Calculated results with some random noise added

Diffusion of Si-site S via Si vacancies in SiC (silicon carbide) (P63mc) (4H, q = +1, unpaired electrons: 1) was studied in approximate r2SCAN, where its migration barrier (within the (0 0 1) plane) equals 5.12 eV. Within approximate r2SCAN, diffusion of Hf-site Zr via Hf vacancies in HfO2 (hafnium oxide) (P21/c) (monoclinic, q = -4) is found to have a migration barrier (along [0 0 1]) of 3.32 eV. Within approximate HSE06, As on Si's site next to P on Si's site in alpha-quartz SiO2 (P3221) (remark: the host may rearrange around As_Si–P_Si(0)) is found to have a binding energy (positive if they attract) (As_Si(-1) + P_Si(+1) → As_Si–P_Si(0)) of 2.06 eV. The vacancy–In complex (VN–InGa) in GaN (gallium nitride) was studied in approximate HSE06, where its binding energy (positive if they attract) (In_Ga(0) + v_N(+2) → In_Ga–v_N(+2)) equals 0.61 eV. The Y–Mg complex (YHf–MgHf) in ordered Hf0.5Zr0.5O2 (Pc) (ordered alloy structure) was studied in approximate HSE06 (remark: the host may rearrange around Mg_Hf–Y_Hf(+1); Mg_Hf–Y_Hf can rearrange into a lower defect), where its transition level above valence band (+1/0) equals 0.86 eV.